Values estimated by a neural network for known or invented materials:

We ran ML-hybrid DFT (HSE06) on non-crystalline Se0.43Te0.29Sb0.19Si0.09 (remark: a learned potential made the glass) and found that its estimated electronic gap not counting tail states is 1.69 eV.
When amorphous Sb70Ta24Mg6 oxynitride with 34% N is calculated with ML-hybrid DFT (HSE06) (remark: a learned potential made the glass), the estimated band gap including tail states is 2.76 eV.
When non-crystalline Nb0.46Si0.32Sr0.22O2.01 is calculated with ML-hybrid DFT (HSE06) (remark: a learned potential made the glass), the estimated band gap including tail states is 4.55 eV.
When non-crystalline Se0.74As0.22Ga0.04 is calculated with ML-r2SCAN+D3 (remark: a learned potential made the glass), the estimated electronic gap not counting tail states is 1.53 eV.
We ran ML-DFT (r2SCAN) on amorphous Al76Si24 oxynitride with 34% N (remark: a learned potential made the glass) and found that its estimated band gap including tail states is 3.22 eV.
We ran ML-hybrid DFT (HSE06) on non-crystalline Se0.91As0.06Ge0.03 (remark: a learned potential made the glass) and found that its estimated electronic gap not counting tail states is 2.22 eV.
We ran ML-hybrid DFT (HSE06) on non-crystalline aluminum silicon scandium oxynitride (Al0.51Si0.39Sc0.1O1.032N0.442) (remark: a learned potential made the glass) and found that its estimated band gap including tail states is 4.26 eV.
When amorphous Si67Y33 oxide is calculated with ML-DFT (r2SCAN) (remark: a learned potential made the glass), the estimated band gap including tail states is 4.72 eV.